Estimates for ideal, clean interfaces

Formula	Theory	Remark	Interfacial work of separation [J/m2]
orthorhombic Cs₂S₃(010) with a cubic ZnS(110) overlayer	estimated r2SCAN+rVV10	-	0.2
cubic AgBr(110) with a cubic Ta₃Al₂C(110) overlayer	estimated r2SCAN+rVV10	this method failed a lab check: work of separation	1.69
Imma Zn2SnO4(100) [spinel (110)] on Pn-3m Cu2O(110)	estimated r2SCAN+rVV10	-	1.78
fluorite-type PrH₂(110) with a B2 HoRh(110) overlayer	estimated r2SCAN+rVV10	-	1.91